Estimates from a network trained on simulations for known or invented materials (not calculations)

Q: What does ML-DFT (r2SCAN) give for the (010) surface of LaTmO2Te (space group P2/c) (remark: 4f levels left out)?
A: The E_vac − E_VBM is 4.9 eV.

Q: What does ML-r2SCAN+rVV10 give for monolayer PbI2 on AuIn2(111)?
A: The work of separation without relaxation is 0.2 J/m2.

Q: What does ML-DFT (r2SCAN) give for Ir3W in contact with a-ZrO2, interfacial oxygen 4.5 nm⁻² (remark: a learned potential made the glass; this method failed a lab check)?
A: The effective gate work function φ_m,eff is 5.0 eV.

Task: estimate the ML-r2SCAN+rVV10 result for Mg3Bi2As2S3 (space group P3221) (at 300 K).
Answer: phonon thermal conductivity of the isotopically pure crystal 1.6 W/(m·K)

Q: What does ML-r2SCAN with hybrid band edges give for the 4H-SiC/a-Ti0.6Sr0.4O1.6 interface (remark: a learned potential made the glass; this method failed a lab check)?
A: The CBO (insulator relative to the semiconductor) is -0.1 eV.

Q: What does ML-DFT (r2SCAN) give for cubic IrGd3O6 (space group Ia-3, no. 206)?
A: The bulk modulus K is 155 GPa.

Q: What does ML-HSE06 + SOC give for the GaSb0.625As0.375/Al0.6875In0.3125As heterojunction on In0.0625Ga0.9375Sb(001) (remark: this method failed a lab check)?
A: The conduction band discontinuity ΔE_c (positive if higher in the second layer) is 0.3 eV.

Q: What does ML-r2SCAN+U+rVV10 give for cubic MoTl2O4 (space group Fd-3m, no. 227)?
A: The rigidity modulus is 12 GPa.

Task: estimate the ML-DFT (r2SCAN) result for RbPdUS3 (space group Cmcm).
Answer: predicted band-gap energy 0.1 eV

Task: estimate the ML-DFT (r2SCAN) result for Y3Au2 on an AlGaAs2(110) substrate.
Answer: interfacial energy -1.0 J/m2

Q: What does ML-r2SCAN+U give for SrLiMnCo2O7 (space group P-1)?
A: The conduction-band effective mass is 6 m0.

Q: What does ML-hybrid DFT (HSE06) give for orthorhombic Nb2SrO6 (space group C222_1, no. 20)?
A: The predicted band-gap energy is 4.5 eV.